Predictions of a model fitted to DFT (not simulated directly).

formula & space group & functional & result \\
\hline
ordered Ba₀.₃₇₅Sr₀.₁₂₅Ca₀.₅CO₃ & R-3m, No. 166 & ML-r2SCAN & in-plane (ab) electron effective mass 1.87 mₑ \\
ZnSe/GaP₀.₀₆₂₅As₀.₉₃₇₅ heterojunction, coherently strained to (001)-oriented InAs & - & ML-HSE06 + spin-orbit coupling & predicted Eg(GaAs₀.₉₃₇₅P₀.₀₆₂₅) 0.344 eV \\